Rough figures, taken from calculations and perturbed at random

polar orthorhombic HfO2, Mg substituting for Hf and Ta substituting for Hf on neighbouring sites by approximate HSE06 (remark: the host may rearrange around Mg_Hf–Ta_Hf(+2); the host may rearrange around Mg_Hf–Ta_Hf(+1); a lower state of Mg_Hf–Ta_Hf(+2) may be missing) => +2/+1 thermodynamic level (from VBM) 0.03 eV